Learned estimates of DFT results for known or invented materials (not first-principles results)

Q: What does ML-r²SCAN with hybrid band edges give for the 1L WSe2–SixHf1−xO2 (x = 0.6) interface (remark: a learned potential made the glass; this method failed a lab check)?
A: The conduction band offset ΔEc (positive if lower in WSe2) is 1.85 eV.

Task: estimate the ML-r²SCAN with HSE06 band edges result for La2Sn5 deposited on F-terminated diamond(100) (remark: this method failed a lab check).
Answer: n-type Schottky barrier height 0.64 eV

Task: estimate the ML-r2SCAN result for the trigonal Hf18Ta7V7N48 (02-21) surface (P3).
Answer: work function 4.96 eV

Q: What does ML-r2SCAN give for LuB2 deposited on SiGe(110)?
A: The interface energy E_int is 1.13 J m-2.

Task: estimate the ML-r²SCAN+U and HSE06 result for monoclinic La2CoF8 (C2/m).
Answer: optical dielectric constant 2.41

Q: What does ML-r²SCAN, quasi-harmonic to first order give for orthorhombic Ba2AgAu (Amm2)?
A: The mean linear thermal expansion coefficient at 300 K from r2SCAN is 18.4 ppm/K.

Task: estimate the ML-r2SCAN result for amorphous Sc46Sb30Se24 (remark: a learned potential made the glass).
Answer: static relative permittivity εr 21.4

Q: What does ML-HSE06 give for substitutional Li on the Mg site in orthorhombic SrMgGe (Pnma) (remark: further charges may be stable)?
A: The (0/-1) defect level above the top of the valence band is 0.00 eV.

Q: What does ML-r²SCAN+rVV10 with HSE06 band edges give for Cu2HgSiTe4(001) grown on TaRuSb(110)?
A: The valence band offset ΔEv (positive if lower in TaRuSb) is 0.08 eV.

Q: What does ML-HSE06 on a learned potential's paths give for Be migration by the vacancy mechanism in Be18Si5C14 (P-4m2) (charge: 2, path: the easiest)?
A: The migration energy barrier is 1.34 eV.

Task: estimate the ML-r²SCAN with HSE06's shift result for glassy Si0.64Y0.29Mg0.07OxNy (N/(N+O) = 0.2) (remark: a learned potential made the glass; this method failed a lab check).
Answer: predicted optical gap E_opt from Tauc extrapolation 5.24 eV

Task: estimate the ML-r2SCAN result for the hexagonal Zr2HfRu3 (10-10) surface (P63/mmc).
Answer: work function 3.73 eV

Q: What does an ML model of a learned potential give for glassy Al17Ge15Se34Te34?
A: The mass density is 4.61 g cm⁻³.

Q: What does ML-HSE06 + spin-orbit coupling give for the Al0.5Ga0.5As0.4375Sb0.5625/CdxMg1−xS (x = 0.6875) heterojunction (substrate: InAs(001)) (remark: this method failed a lab check)?
A: The conduction band offset ΔEc (positive if lower in Al0.5Ga0.5As0.4375Sb0.5625) is -0.52 eV.

Task: estimate the ML-r²SCAN+U result for tetragonal Na2CeMnO4 (I-4m2).
Answer: average electron effective mass 24.8 m_0

Task: estimate the ML-r2SCAN result for orthorhombic NaTlS (Pnma).
Answer: ε∞ (r2SCAN) 6.74

Task: estimate the ML-r²SCAN+U result for BaCr2(AsO4)3 (C2).
Answer: average electron effective mass 12.0 m_0

Q: What does ML-r2SCAN give for an amorphous SiO2/HfO2 stack with an oxide layer whose cations are 75% carbon and 25% praseodymium (remark: a learned potential made the glass; this method failed a lab check; the HfO2 is largely crystalline)?
A: The change in threshold voltage is -0.618 V.

Task: estimate the ML-r²SCAN+rVV10 result for monolayer PdSe2 on TaN(100).
Answer: ideal work of separation (unrelaxed) 3.73 J m-2

Task: estimate the ML-r²SCAN+rVV10 with HSE06 band edges result for 1L GaSe on a Ni(110) electrode (remark: this method failed a lab check).
Answer: n-type Schottky barrier height 0.87 eV

Q: What does ML-r²SCAN with HSE06's shift give for glassy Zr0.83Ti0.17O2 (remark: a learned potential made the glass; this method failed a lab check)?
A: The predicted optical gap E_opt from Tauc extrapolation is 4.45 eV.

Task: estimate the ML-r²SCAN+rVV10 result for RbYBr4 (C2/c).
Answer: average electron effective mass 2.8 m_0

Q: What does ML-r2SCAN give for Ag2BaCr2O8 (Amm2) (remark: without LO-TO splitting)?
A: The top zone-centre optical mode is 938 cm^-1.

Task: estimate the ML-r2SCAN result for Ba5La3TaSi3O18 (P21/c) (remark: without LO-TO splitting).
Answer: top zone-centre optical mode 980 cm^-1